Estimated by a model fitted to DFT

Q: What does ML-estimated r2SCAN give for S_C + V_C complex, q = -1 in 4H-SiC?
A: The diffusion barrier is 3.56 eV.

Task: estimate the surrogate r2SCAN result for Mn atom at an interstitial site carrying total charge +1 in ZrO2 (P42/nmc) (tetragonal).
Answer: migration energy 1.9 eV

Task: estimate the ML-r2SCAN result for interstitially diffusing I carrying total charge +1 in TiO2 (I41/amd) (anatase).
Answer: migration enthalpy 1.06 eV

Q: What does surrogate HSE06 give for diffusing Cd interstitials carrying total charge +2 in Hf0.5Zr0.5O2 in hafnia's polar orthorhombic form, with Hf and Zr in alternate (001) planes?
A: The rate-limiting migration barrier is 1.73 eV.

Task: estimate the ML-predicted r2SCAN result for the +2 state of Cr in interstitial configuration in GaN (P63mc) (wurtzite).
Answer: rate-limiting migration barrier 1.46 eV

Task: estimate the surrogate HSE06 result for interstitial P diffusion in HfO2 (Pca21) (polar orthorhombic, charge +1).
Answer: hopping barrier for long-range diffusion 1.2 eV

Q: What does ML-estimated HSE06 give for Co on interstitial sites in the +2 charge state in La2O3 (P-3m1) (hexagonal)?
A: The migration barrier is 0.97 eV.